Estimates, from a fitted model

ML-estimated bandgap [eV]:
Eu4Ge(SeS)4 is 1.39
CaZrO0.4Se2.6 is 1.53
Zn2Si1.94Sn0.06As3P is 1.85
Ba2Sb2S5 is 2.06
Al2Ag2Bi2O3I8 is 1.97
Ba5In4Se4S7 is 2.51
Sr2InSbTe5 is 1.18
Ga4SnTe7 is 1.23